Estimates, from a fitted model

For each compound: ML-estimated volume per atom [Å³/atom]; ML-estimated Young's modulus [gigapascals]; ML-estimated melting point T_m [K]; ML-estimated thermal conductivity κ [W/(m K)]; ML-estimated bulk modulus B [GPa]
K3NbS4, 29.1 21 1138 1.3 19.2
Ga2SrTi2, 21.7 90 1456 4.8 62
Ge5Rh3Sr2, 19.18 120 1433 14 92
GaPH9C3, 10.86 13 344 2.3 9.2
CaCsIO4S, 22.4 30 1054 1.1 24.3
Cr6O11, 9.42 270 1947 13 232
H6Li13O8P3Se, 11.33 55 919 2.4 32.7
Er2La2Na2O10S, 14.03 110 1812 1.4 103
Rb2Co2Sc2O7, 14.58 100 1652 3.0 84
GeK4Mn4Se12, 27.7 25 923 0.8 20.3
As6BaK4O18, 15.85 62 1071 1.7 43.5
AsF15N2Se3, 15.36 17 319 0.79 12.1
F2Mo7, 14.30 240 1858 16 235
CuAs12P4Se12Br, 27.7 25 641 1.0 17.7
MoSi2W2, 14.09 360 2413 14 270
RbMnH3C2NF4, 12.77 30 629 1.3 25.4